Machine-learning estimates, not calculations

Fd-3m SrPd<sub>2</sub>(100) deposited on P4/nmm LiOH(001) by ML-estimated r2SCAN+rVV10 (remark: this method failed a lab check: work of separation) => work of separation 0.9 J/m²
C2/m Ni3Sn4(001) on Pm-3m ThRh3(110) by ML-estimated r2SCAN+rVV10 => work of separation 3.51 J/m²
Sn(100) on B-ended YB2(0001) (aluminium diboride structure) by ML-estimated r2SCAN+rVV10 (remark: this method has passed no lab check, and failed one on pairs that react) => work of separation 2.47 J/m²
P-3m1 Hf<sub>2</sub>N<sub>2</sub>S(01-11) deposited on I4<sub>1</sub>/a BaMoO<sub>4</sub>(101) by ML-estimated r2SCAN+rVV10 => work of separation 0.82 J/m²
P-42<sub>1</sub>m BaS<sub>3</sub>(001) deposited on P-1 Ca<sub>2</sub>V<sub>2</sub>O<sub>7</sub>(100) by ML-estimated r2SCAN+rVV10 => work of separation 0.69 J/m²
Fm-3m RbI(110) on F-43m CdTe(110) by ML-estimated r2SCAN+rVV10 => work of separation 0.21 J/m²
P4/nmm PrOCl(001) deposited on Fm-3m KF(100) by ML-estimated r2SCAN+rVV10 => work of separation 0.17 J/m²
Pm-3m TiRe(100) deposited on Fd-3m LuIr<sub>2</sub>(110) by ML-estimated r2SCAN+rVV10 => work of separation 5.53 J/m²
C2/m TaSb<sub>2</sub>(20-1) deposited on P6<sub>3</sub>/mmc CrSb(0001) by ML-estimated r2SCAN+rVV10 => work of separation 1.93 J/m²
TiN(001)/K-terminated cubic perovskite-structured KMgF<sub>3</sub>(001) interface by ML-estimated r2SCAN+rVV10 (remark: this method failed a lab check: a work of adhesion's change between two substrates) => work of separation 0.35 J/m²
P4/mbm RbAlF<sub>4</sub>(001) deposited on Pnma LaBO<sub>3</sub>(101) by ML-estimated r2SCAN+rVV10 => work of separation 0.42 J/m²
P6422 TaSi2(0001) on Fm-3m Ir(100) by ML-estimated r2SCAN+rVV10 => work of separation 5.75 J/m²
Imm2 Cu<sub>2</sub>SnTe<sub>3</sub>(101) deposited on R-3m SnSb<sub>2</sub>Te<sub>4</sub>(0001) by ML-estimated r2SCAN+rVV10 (remark: this method failed a lab check: work of separation) => work of separation 0.39 J/m²
P6<sub>3</sub>/mmc Er(10-10) deposited on P6<sub>3</sub>/mmc VP(10-10) by ML-estimated r2SCAN+rVV10 => work of separation 3.34 J/m²
Fd-3m LiZn(111) deposited on Pm-3m TaIr<sub>3</sub>(100) by ML-estimated r2SCAN+rVV10 => work of separation 3.76 J/m²
Fd-3m LaMg<sub>2</sub>(100) deposited on I-4 Ni<sub>3</sub>P(110) by ML-estimated r2SCAN+rVV10 => work of separation 2.61 J/m²
P6/mmm ScB<sub>2</sub>(0001) deposited on P4<sub>2</sub>/mnm NiF<sub>2</sub>(100) by ML-estimated r2SCAN+rVV10 (remark: this method failed a lab check: work of separation) => work of separation 1.61 J/m²
Fd-3m LaNi<sub>2</sub>(111) deposited on P6<sub>3</sub>/mmc Sr(0001) by ML-estimated r2SCAN+rVV10 => work of separation 1.23 J/m²
F-43m TmNiSb(110) on Cmcm La3TaO7(001) by ML-estimated r2SCAN+rVV10 => work of separation 1.49 J/m²
Im-3m Ta(110) on P6/mmm TaB2(10-12) by ML-estimated r2SCAN+rVV10 => work of separation 4.63 J/m²
R-3 Ba<sub>2</sub>BiSbO<sub>6</sub>(11-20) deposited on R-3m B<sub>6</sub>P(10-11) by ML-estimated r2SCAN+rVV10 => work of separation 2.96 J/m²
CuAu(101)/β-YF3-structured YF<sub>3</sub>(001) interface by ML-estimated r2SCAN+rVV10 (remark: this method failed a lab check: a work of adhesion's change between two substrates) => work of separation 0.57 J/m²
K(110)/TiO<sub>2</sub>(110) (rutile type) interface by ML-estimated r2SCAN+rVV10 (remark: this method failed a lab check: a work of adhesion's change between two substrates) => work of separation 1.32 J/m²
Pnnm Pd<sub>2</sub>B(101) deposited on P3<sub>1</sub>21 AlPO<sub>4</sub>(10-10) by ML-estimated r2SCAN+rVV10 (remark: this method failed a lab check: work of separation) => work of separation 0.83 J/m²
P4<sub>2</sub>/mnm TaO<sub>2</sub>(101) deposited on Im-3m Fe(110) by ML-estimated r2SCAN+rVV10 => work of separation 2.99 J/m²
R-3c Ga<sub>2</sub>O<sub>3</sub>(01-12) deposited on Fm-3m HgF<sub>2</sub>(110) by ML-estimated r2SCAN+rVV10 => work of separation 1.4 J/m²
Cmcm CaAg(111) on I4/mmm In(101) by ML-estimated r2SCAN+rVV10 => work of separation 1.5 J/m²
P21/c MoO2(100) on P63/mmc Cr2AlC(0001) by ML-estimated r2SCAN+rVV10 => work of separation 2.98 J/m²
Cmc2<sub>1</sub> Ge<sub>2</sub>ON<sub>2</sub>(100) deposited on P6<sub>3</sub>/mmc MoSe<sub>2</sub>(0001) by ML-estimated r2SCAN+rVV10 => work of separation 0.43 J/m²
P6<sub>3</sub>/mmc MnAs(10-10) deposited on Pnma MoO<sub>3</sub>(100) by ML-estimated r2SCAN+rVV10 (remark: this method failed a lab check: work of separation) => work of separation 1.06 J/m²
C2/m TiO(201) on Fm-3m GeTe(100) by ML-estimated r2SCAN+rVV10 (remark: this method failed a lab check: work of separation) => work of separation 1.93 J/m²
Ir(111) on C(001) (diamond structure) by ML-estimated r2SCAN+rVV10 (remark: this method failed its lab check) => work of separation 3.72 J/m²